Rough figures, taken from calculations and perturbed at random.

The transition level above valence band (+2/+1) obtained with approximate HSE06 for the Si_C-B_C associate in 4H-silicon carbide (remark: at or just beyond a band edge in HSE06) is about -0.1 eV.
We consider the O_i-N_i associate in 4H-silicon carbide (remark: N_i–O_i can rearrange into a lower defect; the host may rearrange around N_i–O_i(+1)), for which the approximate HSE06 transition level below conduction band (+1/-1) is 1.3 eV.
We consider C in place of As at the interface of Al0.25Ga0.75As on GaAs(001) (0.78×10¹⁴ per cm²), for which the approximate r2SCAN segregation energy (from the interior of GaAs) is about -0.12 eV.
Here the segregation energy (from the interior of Si) for an interfacial S_Ge or S_Si defect in the Si0.5Ge0.5/Si(111) heterostructure (impurity sheet density 1.95×10¹⁴ cm⁻²) (remark: the alloy is an ordered stand-in) is given by approximate r2SCAN as about -0.13 eV.
The predicted partition energy (inside Ge less inside Si) for Ge on (110) Si with Zn substitution for either Ge or Si at the interface (impurity sheet density 1.59×10¹⁴ cm⁻²), using approximate HSE06, is about -1.02 eV.
